Estimates, from a fitted model

# ML-estimated thermal conductivity κ [W/mK]; ML-estimated formation enthalpy [eV/atom]; ML-estimated linear thermal expansivity [ppm/°C]; ML-estimated Debye temperature θ_D [kelvin]
YH2ClO2: 2.25 -2.33 17.8 419
yttrium zirconium selenide (Y2Zr2Se7): 1.05 -1.78 12.2 247
Li2GeAs2: 4.48 -0.43 15.1 283
W4Au: 29.7 0.15 6.2 309
NdGaS0.75O2.25: 4.18 -2.79 9.8 414
Mg3Ge2S7: 1.98 -1.09 11.7 359
lanthanum scandium tin oxide (LaScSnO5): 3.06 -3.19 8.7 456
GaSiSe3: 2.20 -0.66 11.7 210
MnSiTi: 7.5 -0.66 11.1 565
potassium cobalt selenide (KCoSe): 2.32 -0.71 27.0 209
barium platinum selenide (BaPt2Se3): 1.44 -0.98 12.1 142
rubidium terbium telluride (RbTbTe2): 1.52 -1.59 17.9 176
barium strontium fluoride (Ba0.8Sr0.2F2): 3.14 -4.19 20.8 296
cesium sodium iodide (CsNaI2): 0.63 -1.64 45.3 122
rubidium yttrium oxide (RbYO2): 4.14 -3.03 12.9 400
Ca3TiNCl7: 0.95 -2.32 20.4 258
Mg0.8Zn0.2Se: 4.25 -1.37 6.2 259
Cu3NbS3.96Se0.04: 3.89 -0.71 11.6 289
strontium scandium manganese arsenide (Sr3ScMn6As7): 2.49 -0.87 14.8 270
Ca2.88Fe0.09Mn0.03Sb0.16Al1.84Si3O12: 5.6 -3.36 6.5 774
Sc2Ge2O7 (scandium pyrogermanate): 7.2 -2.87 3.9 564
holmium vanadium oxide (Ho3VO7): 1.38 -3.52 8.9 419
cesium vanadium oxide (Cs2VO4): 1.15 -2.39 27.8 204
zirconium titanium cobalt antimonide (Zr0.8Ti0.2CoSb): 11.6 -0.76 8.6 394